Within ML-r2SCAN+rVV10 shifted to the HSE06 gap, CdSb-type zinc monoarsenide is found to have an index of refraction at 589 nm of 4.81. Within ML-r2SCAN shifted to the HSE06 gap, cubic CaCd3F12Rb4 in No. 229 is found to have an index of refraction at 589 nm of 1.49. BiIrSbO6 in C2/c was studied in ML-r2SCAN shifted to the HSE06 gap, where its index of refraction at 589 nm equals 1.90. monoclinic B2CrGaS6 in No. 15 was studied in ML-r2SCAN shifted to the HSE06 gap, where its index of refraction at 589 nm equals 3.23. Within ML-r2SCAN+rVV10 shifted to the HSE06 gap, orthorhombic Ge6H25N5O15Sn4 in No. 62 is found to have an index of refraction at 589 nm of 1.80. Within ML-r2SCAN+rVV10 shifted to the HSE06 gap, monoclinic Mo7O4PtS12 in No. 9 is found to have an index of refraction at 589 nm of 3.86. Within ML-r2SCAN shifted to the HSE06 gap, cubic lithium antimony hexafluoride in No. 225 is found to have an index of refraction at 589 nm of 1.39. Within ML-r2SCAN+rVV10 shifted to the HSE06 gap, BaBiCuTeS2 in Cmcm is found to have an index of refraction at 589 nm of 3.77. Within ML-r2SCAN shifted to the HSE06 gap, Li3ScF6 in P21/c is found to have an index of refraction at 589 nm of 1.44. triclinic magnesium dimolybdate in No. 2 was studied in ML-r2SCAN shifted to the HSE06 gap, where its index of refraction at 589 nm equals 1.99. Within ML-r2SCAN shifted to the HSE06 gap, MnIn2Ge3Se7 in I-4 is found to have an index of refraction at 589 nm of 3.73. Within ML-r2SCAN+rVV10 shifted to the HSE06 gap, triclinic H28C32SeSO4 in No. 1 is found to have an index of refraction at 589 nm of 1.88. triclinic H12I2N2OPb11S2 in No. 2 was studied in ML-r2SCAN+rVV10 shifted to the HSE06 gap, where its index of refraction at 589 nm equals 3.06. orthorhombic BiCGaO5 in No. 19 was studied in ML-r2SCAN+rVV10 shifted to the HSE06 gap, where its index of refraction at 589 nm equals 1.98. FrCsKRbS2 in P4/nmm was studied in ML-r2SCAN+rVV10 shifted to the HSE06 gap, where its index of refraction at 589 nm equals 1.96. Within ML-r2SCAN shifted to the HSE06 gap, hexagonal La6O12RaSr2 in No. 174 is found to have an index of refraction at 589 nm of 2.02. rhombohedral C2Cs2EuO6 in No. 166 was studied in ML-r2SCAN shifted to the HSE06 gap, where its index of refraction at 589 nm equals 1.70. monoclinic BiCsMgTe3 in No. 11 was studied in ML-r2SCAN+rVV10 shifted to the HSE06 gap, where its index of refraction at 589 nm equals 3.53. Cd(SH)I in Pmn21 was studied in ML-r2SCAN+rVV10 shifted to the HSE06 gap, where its index of refraction at 589 nm equals 2.32. hexagonal Ba5HP3 in No. 193 was studied in ML-r2SCAN+rVV10 shifted to the HSE06 gap, where its index of refraction at 589 nm equals 3.47. Within ML-r2SCAN+U shifted to the HSE06 gap, rhombohedral Bi2Co3F30La5 in No. 160 is found to have an index of refraction at 589 nm of 1.60. rhombohedral B3F16NaSbTl3 in No. 155 was studied in ML-r2SCAN shifted to the HSE06 gap+SOC, where its index of refraction at 589 nm equals 1.59. triclinic C32H28N2O6S2 in No. 2 was studied in ML-r2SCAN+rVV10 shifted to the HSE06 gap, where its index of refraction at 589 nm equals 1.95. Y7H9CoNO7 in P-1 was studied in ML-r2SCAN+U+rVV10 shifted to the HSE06 gap, where its index of refraction at 589 nm equals 2.20.